We used a machine-learned model to estimate what the named method would give for every value below; these are not calculations or measurements. Some random noise has been added.

Evaluating the interfacial dopant segregation energy for the CoSi<sub>2</sub>/Ge (001) interface with an extra oxygen atom between lattice sites (remark: an idealized interface) with ML-r2SCAN gives -1.7 eV.
As for a nearest-neighbor As_Se–H_Se pair in ZnSe (zinc(II) selenide), the association energy (positive if bound) for neutral pair from neutral constituents with ML-HSE06 comes out at 1.5 eV.
For the relaxed separation energy per unit area of a film of Sn (100) on Al-terminated V<sub>2</sub>AlC (0001) (211 MAX structure) with chlorine impurities at 1.0e15 cm⁻² at the interface (remark: this method has passed no lab check, and failed one on pairs that react), ML-r2SCAN+rVV10 yields 0.5 J m⁻².
If you need the work of adhesion (energy per area to part the interface into relaxed surfaces, leaving the impurity where the energy is lower) for the Os (0001)/BeO (11-20) (wurtzite structure) junction incorporating 12.3 atoms/nm² of chlorine (remark: not checked against measurements), ML-r2SCAN gives 0.12 J m⁻².
Here the bulk-to-interface segregation energy for an interface between Ca<sub>5</sub>Ge<sub>3</sub> and Ge (001) containing zinc on the Ge sublattice (remark: an idealized interface) is given by ML-r2SCAN as -1.7 eV.
As for substitutional indium on the Si site at the a-Zr<sub>0.9</sub>Y<sub>0.1</sub>O<sub>1.95</sub>/Si (001) interface (remark: an idealized interface; a learned potential made the glass), the segregation energy (final minus initial energy as the dopant leaves the semiconductor interior for the best interface site) with ML-r2SCAN comes out at 0.27 eV.
For the pairing energy (neutral defects, > 0 is attractive) for the complex formed by germanium-site boron and silicon-site bromine in zinc blende Si₀.₅Ge₀.₅ (long-range-ordered alloy), the ML-HSE06 value is 1.70 eV.
With ML-r2SCAN+rVV10, the relaxed work of separation (impurity left on the energetically preferred surface) for TiN (001) in contact with Mo-terminated Mo<sub>3</sub>Si (110) (A15 structure) across an interface containing titanium at a coverage of 0.54 ML (remark: this method has passed no lab check, and failed one on pairs that react) is 2.9 J m⁻².
In this work, the binding energy (positive if they attract) (between neutral defects) for the complex formed by the C interstitial and Mn at a substitutional site (C_i–Mn_Si) in elemental silicon at the ML-HSE06 level is about 2.3 eV.
When TiN (001)/B-terminated Ta<sub>2</sub>B (001) (CuAl2 structure) with 1.0e15 hydrogen atoms per square centimetre between film and substrate (remark: not checked against measurements) is treated with ML-r2SCAN, the relaxed film-substrate work of separation is 0.7 J m⁻².
The total vacancy-dopant binding energy that ML-HSE06 assigns to the dopant-decorated vacancy S4V in Ge (remark: all defects neutral) is about 8.7 eV.
Method: ML-HSE06; property: binding energy Eb (neutral defects, energy released on pairing); structure: the Ca–Ru complex (Ca_Si–Ru_Si) in zincblende Si0.5Ge0.5 (F-43m, modeled as an ordered alloy); value: 0.7 eV.
Checked the ML-r2SCAN relaxed work of separation (impurity left on the energetically preferred surface) for TiN (001) on TiO<sub>2</sub> (100) (rutile structure) with a sheet density of 9.9e14 fluorine atoms per cm² trapped beneath the film (remark: not checked against measurements) and got 0.1 J m⁻².
For the dopant segregation energy (positive if the dopant prefers the semiconductor interior to every interface site) for a single tantalum interstitial placed at the LaSi<sub>2</sub>-on-SiGe (001) interface (remark: an idealized interface), the ML-r2SCAN value is about -2.1 eV.
The ML-HSE06 prediction for the interstitial trapping energy of an extra tantalum atom between lattice sites trapped by a vacancy with one Sn on neighbouring lattice sites in Si (remark: all defects neutral) is 2.1 eV.
What does ML-HSE06 give for the binding energy (positive if they attract) (between neutral defects) of the Zn–H complex (Zn$_{i}$–H$_{Si}$) in zinc-blende SiGe (F-43m, cubic, ordered arrangement of the alloy atoms)? about 3.64 eV.
